Crystal; Symmetry; Case; Theory; Migration energy ΔE_m [eV]
monoclinic lanthanum oxide; P21/c; O vacancy diffusion, ion charge: -2, path: the easiest; ML-HSE06 on a learned potential's paths; 0.5